## amorphous germanium aluminum scandium oxide (Al/(Ge+Al+Sc) = 0.1, Sc/(Ge+Al+Sc) = 0.04)
ML-HSE06 results
remark: a learned potential made the glass
predicted electronic gap counting tail states: 4.8 eV

## MoWC2O10 (space group Ibca), (001) facet, from the bulk band edges
ML-r2SCAN+U+rVV10 results
ionization energy: 8.6 eV

## amorphous Si82Y14Sr4 oxide
an ML model of a learned potential results
volumetric mass density: 2.7 g cm⁻³

## MgHgSe2 (space group P-4m2), H_i
ML-r2SCAN+rVV10 with HSE06 band edges results
remark: further charges may be stable
(+/0) donor level above the valence band: 1.5 eV